| Compound | Space group | System | Method | Remark | Result |
|---|---|---|---|---|---|
| amorphous Ti0.6Ta0.4O1.89N0.21 on a silicon substrate | - | - | ML-r²SCAN with hybrid band edges | a learned potential made the glass; this method failed a lab check | electron barrier 0.1 eV |
| MgS | #186 | bromine atom occupying a sulfur lattice site | ML-r²SCAN+rVV10 with HSE06 band edges | further charges may be stable | transition level above valence band (+1/0) 4.3 eV |
| BaPtSi4 | #12 | - | ML-r2SCAN | - | bulk modulus 89 GPa |
| HgMn6O13 | #148 | - | ML-r²SCAN+U | - | shear modulus 41 GPa |